monoclinic Pt3Si(11-1)/orthorhombic Ca2Si(011), lattice match 2 by ML-r2SCAN+rVV10 (remark: this method failed a lab check) → work of interfacial separation 2.81 J/m2
orthorhombic K2SO4(010)/cubic Y3Al5O12(110) heterostructure by ML-r2SCAN+rVV10 with HSE06 band edges → band offset VBM(K2SO4) − VBM(Y3Al5O12) -1.00 eV